Predictions of a model fitted to DFT for real and hypothetical materials (not first-principles results)

crystal	symmetry	case	method	workfunction [eV]
(10$\bar{1}$2) Sc$_{4}$AlN$_{3}$ surface	P6$_{3}$/mmc	-	ML-r²SCAN+rVV10	3.11
ZrN (zirconium nitride)	P6$_{3}$/mmc	(0001) surface	ML-LDA	4.71